Surrogate-model predictions

C54 titanium disilicide, V_Si-mediated Ru_Si diffusion / estimated r2SCAN / migration barrier: 1.51 eV
monoclinic zirconium oxide, Snᵢ migration, charge state +2 / ML-estimated r2SCAN / migration barrier: 2.39 eV
diamond-cubic carbon, V_C-mediated Fe_C diffusion, charge state 0 / surrogate r2SCAN / migration barrier: 7.67 eV
zinc-blende gallium(III) phosphide, V_Ga-mediated La_Ga diffusion, charge state -3 / estimated HSE06 / migration barrier: 2.49 eV
zinc-blende gallium(III) antimonide, Tiᵢ migration, charge state +1 / ML-r2SCAN / migration barrier: 1.34 eV
diamond-cubic germanium, Coᵢ migration, charge state +2 / ML-estimated r2SCAN / migration barrier: 0.41 eV
fluorite-type calcium difluoride, Auᵢ migration, charge state +3 / surrogate r2SCAN / migration barrier: 2.25 eV
zinc-blende ZnSe, V_Zn-mediated W_Zn diffusion, charge state +2 / ML-r2SCAN / migration barrier: 2.03 eV